Calculated results with some random noise added

hexagonal La2O3, Cr_{i} diffusion, 3+ charge state, unpaired electrons: 3; approximate r2SCAN (remark: The lowest form's or the saddle's largest moves, in the smaller cell and then in HSE06, add up to over 0.8 Å, so HSE06's value is less sure); migration energy barrier Em parallel to the (0 0 1) plane: 1.79 eV
monoclinic HfO2, P_{i} diffusion, 5+ charge state; approximate r2SCAN; migration energy barrier Em parallel to the (1 0 0) plane: 2.36 eV
LaAlO3 [R-3c], Ti migration by the interstitial mechanism, rhombohedral, charge +2; approximate r2SCAN (remark: At the highest saddle the closed shell isn't the lowest electronic state; If the spin changes on the way, to 2 unpaired electrons, the barrier in r2SCAN could be as low as 0.64 eV; If the spin changes on the way, to 2 unpaired electrons, the barrier in HSE06 could be as low as 0.59 eV); migration energy barrier along the [1 2 -1] direction: 1.13 eV
Nb, vacancy-mediated Al diffusion on the Nb sublattice; approximate r2SCAN; migration barrier for 3D percolation: 1.24 eV
ordered ferroelectric HfZrO4, Na_{i} diffusion, 1+ charge state; approximate r2SCAN; migration energy barrier along the [1 0 0] direction: 2.43 eV
θ-Al2O3, Zn_{i} diffusion, 2+ charge state; approximate HSE06; migration energy barrier along the [0 1 0] direction: 1.23 eV
C54 TiSi2, vacancy-mediated Sn diffusion on the Ti sublattice; approximate r2SCAN; migration energy barrier along the [1 0 1] direction: 3.88 eV
ordered zinc-blende SiGe, He_{i} diffusion, neutral charge state; approximate r2SCAN; migration barrier for 3D percolation: 1 eV
rutile TiO2, Si_{i} diffusion, 4+ charge state; approximate r2SCAN; migration energy barrier along the [0 0 1] direction: 0.69 eV
Ru, vacancy-mediated Re diffusion on the Ru sublattice; approximate r2SCAN; migration barrier for 3D percolation: 2.41 eV
orthorhombic Si2N2O, Au_{i} diffusion, 1+ charge state; approximate r2SCAN; migration energy barrier along the [0 0 1] direction: 0.22 eV
tetragonal SrTiO3, B_{i} diffusion, 3+ charge state; approximate HSE06; migration barrier for 3D percolation: 1.44 eV
β-Ga2O3, Ar_{i} diffusion, neutral charge state; approximate r2SCAN; migration energy barrier along the [0 1 0] direction: 0.49 eV
rutile GeO2, S_{i} diffusion, 2+ charge state; approximate r2SCAN; migration energy barrier along the [1 1 0] direction: 2.25 eV
W, C_{i} diffusion; approximate r2SCAN; migration barrier for 3D percolation: 2.01 eV
Rh, vacancy-mediated vanadium diffusion on the Rh sublattice; approximate r2SCAN; migration barrier for 3D percolation: 1.93 eV
InP, Hf_{i} diffusion, 4+ charge state; approximate HSE06; migration barrier for 3D percolation: 2.57 eV
Ge, H_{i} diffusion, 1- charge state; approximate r2SCAN; migration barrier for 3D percolation: 1.04 eV
bulk 2H-MoS2, Ga_{i} diffusion, 1+ charge state; approximate r2SCAN (remark: r2SCAN's barrier changed by -0.12 eV from the smaller supercell to the larger, so it may not be converged in the cell's size); migration energy barrier Em parallel to the (0 0 1) plane: 0.88 eV
garnet Y3Al5O12, Be_{i} diffusion, 2+ charge state; approximate HSE06; migration barrier for 3D percolation: 0.88 eV
bcc Ta, vacancy-mediated Ag diffusion on the Ta sublattice; approximate r2SCAN; migration barrier for 3D percolation: 1.32 eV
SiC [P63mc], Cu migration by the interstitial mechanism, 4H, charge +1; approximate r2SCAN; migration barrier for 3D percolation: 2.19 eV
GaAs [F-43m], Mo migration by the interstitial mechanism, zinc-blende, charge +2, unpaired electrons: 2; approximate r2SCAN (remark: If the spin changes on the way, to 4 unpaired electrons, the barrier in r2SCAN could be as low as 1.17 eV; If the spin changes on the way, to 4 unpaired electrons, the barrier in HSE06 could be as low as 1.20 eV); migration barrier for 3D percolation: 1.19 eV
bixbyite Sc2O3, vacancy-mediated In diffusion on the Sc sublattice, 3- charge state; approximate r2SCAN; migration barrier for 3D percolation: 2.55 eV
orthorhombic YF3, Pd_{i} diffusion, neutral charge state; approximate r2SCAN; migration energy barrier along the [0 1 0] direction: 0.22 eV
rhombohedral YOF, Ru_{i} diffusion, 2+ charge state; approximate r2SCAN (remark: r2SCAN's barrier changed by +0.42 eV from the smaller supercell to the larger, so it may not be converged in the cell's size; In r2SCAN the search met a form with two or more host atoms on other elements' sites, 3.0 eV under the path's top; If the spin changes on the way, to 2 unpaired electrons, the barrier in r2SCAN could be as low as 4.18 eV; If the spin changes on the way, to 2 unpaired electrons, the barrier in HSE06 could be as low as 4.18 eV); migration energy barrier Em parallel to the (0 0 1) plane: 4.78 eV
fluorite-type CaF2, Hf_{i} diffusion, 2+ charge state, unpaired electrons: 2; approximate r2SCAN; migration barrier for 3D percolation: 2.57 eV
SnO [P4/nmm], K migration by the interstitial mechanism, tetragonal, charge +1; approximate r2SCAN; migration energy barrier Em parallel to the (0 0 1) plane: 0.3 eV
rock-salt TaC, vacancy-mediated O diffusion on the C sublattice; approximate r2SCAN; migration barrier for 3D percolation: 3.25 eV
zinc-blende ZnS, vacancy-mediated Ni diffusion on the Zn sublattice, 2- charge state, unpaired electrons: 2; approximate r2SCAN; migration barrier for 3D percolation: 1.52 eV
fluorite-type CoSi2, vacancy-mediated Re diffusion on the Co sublattice; approximate r2SCAN; migration barrier for 3D percolation: 2.74 eV
Y2O3 [Ia-3], Ru migration by the interstitial mechanism, bixbyite, charge +2; approximate r2SCAN (remark: At the highest saddle the closed shell isn't the lowest electronic state; If the spin changes on the way, to 2 unpaired electrons, the barrier in r2SCAN could be as low as 3.00 eV; If the spin changes on the way, to 2 unpaired electrons, the barrier in HSE06 could be as low as 3.08 eV; If the spin changes on the way, to 4 unpaired electrons, the barrier in r2SCAN in the smaller cell could be as low as 3.35 eV); migration barrier for 3D percolation: 3.84 eV